Estimated by a model fitted to DFT

compound & space group & system & method & remark & result \\
\hline
diamond-cubic Ge & Fd-3m & Ag on Ge's site next to interstitial Na & ML-HSE06 & shallow levels aren't counted & acceptor ionization energy (-1/0) 0.31 eV \\
HfO2 & Pca21 & N migration by the vacancy mechanism, polar orthorhombic, on O's site, paired with a vacancy of O, charge +1 & ML-estimated r²SCAN & - & migration barrier 1.24 eV \\
beta-Ga2O3 & C2/m & Sr on Ga's site next to a vacancy of Ga & ML-predicted HSE06 & shallow levels aren't counted & (-2/-1) charge transition level above the VBM 2.21 eV \\
CaF2 & Fm-3m & As on Ca's site next to a vacancy of F & ML-predicted HSE06 & - & binding energy E$_b$ (isolated defects minus complex) for ($\mathrm{As_{Ca}}$–$\mathrm{v_{F}}$)$^{×}$ formed from $\mathrm{As_{Ca}}$′ + $\mathrm{v_{F}}^{•}$ 1.22 eV \\
NiSi2 & Fm-3m & H migration by the interstitial mechanism, fluorite-type & ML-estimated r²SCAN & - & migration barrier 0.59 eV \\
diamond cubic Si & Fd-3m & Se on Si's site next to interstitial Na & ML-predicted HSE06 & shallow levels aren't counted & (+1/+2) charge transition level above the VBM 0.21 eV \\
aluminium nitride (AlN) & P6$_3$mc & diffusion of interstitial Re, wurtzite, charge state 0 & estimated HSE06 & - & migration barrier 1.85 eV \\
YF3 & Pnma & Re migration by the interstitial mechanism, orthorhombic, charge +2 & estimated r²SCAN & - & migration barrier 1.86 eV \\
indium gallium zinc oxide (InGaZnO$_4$) & P2/m & $\mathrm{Mg_{In}}$-$\mathrm{F_{i}}$ pair, an ordered alloy & estimated HSE06 & shallow levels aren't counted & (-2/-1) charge transition level above the VBM 1.57 eV \\
zinc blende gallium monoarsenide & - & $\mathrm{Se_{As}}$-$\mathrm{Si_{As}}$ pair & ML-estimated HSE06 & - & binding energy E$_b$ (isolated defects minus complex) for ($\mathrm{Se_{As}}$–$\mathrm{Si_{As}}$)$^{×}$ formed from $\mathrm{Se_{As}}^{•}$ + $\mathrm{Si_{As}}$′ 0.28 eV \\
rutile tin(IV) oxide & P4$_2$/mnm & $\mathrm{Nb_{Sn}}$-$\mathrm{Y_{Sn}}$ pair & estimated HSE06 & shallow levels aren't counted & (0/+1) charge transition level above the VBM 0.4 eV \\
ZnS & F-43m & Sc migration by the vacancy mechanism, zinc-blende, on Zn's site, paired with a vacancy of Zn, charge -1 & surrogate r²SCAN & - & migration barrier 1.44 eV \\
wurtzite GaN & P63mc & Sr on Ga's site next to interstitial Ni & ML-HSE06 & - & binding energy E$_b$ (isolated defects minus complex) for neutral pair from neutral constituents 2.09 eV \\
yttrium aluminium garnet (Y$_3$Al$_5$O$_{12}$) & Ia$\bar{3}$d & diffusion of interstitial B, garnet, charge state +1 & ML-estimated r²SCAN & - & migration barrier 1.32 eV \\
antiferrodistortive strontium titanium trioxide & - & $\mathrm{Co_{i}}$-$\mathrm{Co_{i}}$ pair & ML-HSE06 & shallow levels aren't counted & (+2/+3) charge transition level above the VBM 2.02 eV \\
titanium disilicide (TiSi$_2$) & Fddd & O–vacancy pair moving on the Ti sublattice, C54 & surrogate r²SCAN & - & migration barrier 4.17 eV \\
boron nitride (BN) & P6$_3$/mmc & diffusion of interstitial K, hexagonal, charge state +1 & ML-estimated r²SCAN & - & migration barrier 0.29 eV \\
C & Fd-3m & Te on C's site next to interstitial vanadium (V, which isn't a vacancy) & ML-predicted HSE06 & - & binding energy E$_b$ (isolated defects minus complex) for ($\mathrm{Te_{C}}$–$\mathrm{vanadium_{i}}$)$^{•}$ formed from $\mathrm{Te_{C}}^{×}$ + $\mathrm{vanadium_{i}}^{•}$ 2.68 eV \\
c-diindium trioxide & - & $\mathrm{Fe_{In}}$-$\mathrm{W_{In}}$ pair & ML-HSE06 & - & binding energy E$_b$ (isolated defects minus complex) for neutral pair from neutral constituents 1.53 eV \\
wurtzite zinc monoxide & - & $\mathrm{Ti_{Zn}}$-$\mathrm{Li_{i}}$ pair & estimated HSE06 & - & binding energy E$_b$ (isolated defects minus complex) for Fermi energy at mid-gap -0.97 eV \\
beta-carborundum & - & $\mathrm{B_{Si}}$-$\mathrm{F_{Si}}$ pair & ML-predicted HSE06 & - & binding energy E$_b$ (isolated defects minus complex) for ($\mathrm{B_{Si}}$–$\mathrm{F_{Si}}$)$^{×}$ formed from $\mathrm{B_{Si}}$′ + $\mathrm{F_{Si}}^{•}$ 1.03 eV \\
monoclinic zirconium(IV) oxide & P2$_1$/c & $\mathrm{Be_{Zr}}$-$\mathrm{N_{O}}$ pair & surrogate HSE06 & - & binding energy E$_b$ (isolated defects minus complex) for ($\mathrm{Be_{Zr}}$–$\mathrm{N_{O}}$)$^{×}$ formed from $\mathrm{Be_{Zr}}$′′ + $\mathrm{N_{O}}^{••}$ 2.21 eV \\
beta-trisilicon tetranitride & - & $\mathrm{C_{N}}$-$\mathrm{Sn_{Si}}$ pair & surrogate HSE06 & shallow levels aren't counted & (0/+1) charge transition level above the VBM 1.29 eV \\
SnO & P4/nmm & Hf migration by the interstitial mechanism, tetragonal, charge +4 & ML-predicted r²SCAN & - & migration barrier 1.21 eV \\
hexagonal lanthanum sesquioxide & P$\bar{3}$m1 & $\mathrm{C_{O}}$-$\mathrm{P_{O}}$ pair & ML-estimated HSE06 & shallow levels aren't counted & (+7/+8) charge transition level above the VBM 1.02 eV \\
zinc blende gallium(III) antimonide & - & $\mathrm{Ge_{Ga}}$-$\mathrm{N_{Sb}}$ pair & surrogate HSE06 & - & binding energy E$_b$ (isolated defects minus complex) for ($\mathrm{Ge_{Ga}}$–$\mathrm{N_{Sb}}$)′ formed from $\mathrm{Ge_{Ga}}^{•}$ + $\mathrm{N_{Sb}}^{×}$ + 2 e⁻ 0.28 eV \\
sinoite (disilicon dinitride oxide) & - & $\mathrm{Ag_{Si}}$-$\mathrm{Ti_{Si}}$ pair & surrogate HSE06 & - & binding energy E$_b$ (isolated defects minus complex) for ($\mathrm{Ag_{Si}}$–$\mathrm{Ti_{Si}}$)$^{•}$ formed from $\mathrm{Ag_{Si}}^{•}$ + $\mathrm{Ti_{Si}}^{×}$ 0.48 eV \\
rhombohedral perovskite lanthanum aluminium oxide & - & $\mathrm{C_{O}}$-$\mathrm{Li_{Al}}$ pair & ML-HSE06 & shallow levels aren't counted & (0/+2) charge transition level above the VBM 3.05 eV \\
bromellite (beryllium monoxide) & - & $\mathrm{B_{Be}}$-$\mathrm{N_{O}}$ pair & ML-predicted HSE06 & - & binding energy E$_b$ (isolated defects minus complex) for ($\mathrm{B_{Be}}$–$\mathrm{N_{O}}$)′′′′ formed from $\mathrm{B_{Be}}$′′′ + $\mathrm{N_{O}}$′ -0.69 eV \\
alpha-quartz silicon(IV) oxide & P3$_2$21 & $\mathrm{P_{Si}}$-$\mathrm{N_{i}}$ pair & surrogate HSE06 & - & binding energy E$_b$ (isolated defects minus complex) for Fermi energy at the valence band edge -1.98 eV \\
2H-tungsten(IV) selenide & - & $\mathrm{Hf_{W}}$-$\mathrm{N_{Se}}$ pair & ML-estimated HSE06 & - & binding energy E$_b$ (isolated defects minus complex) for ($\mathrm{Hf_{W}}$–$\mathrm{N_{Se}}$)′′ formed from $\mathrm{Hf_{W}}$′ + $\mathrm{N_{Se}}$′ 0.06 eV \\
sphalerite zinc monoselenide & - & $\mathrm{Zr_{Zn}}$-$\mathrm{K_{i}}$ pair & ML-HSE06 & shallow levels aren't counted & (+1/+2) charge transition level below the CBM 0.96 eV \\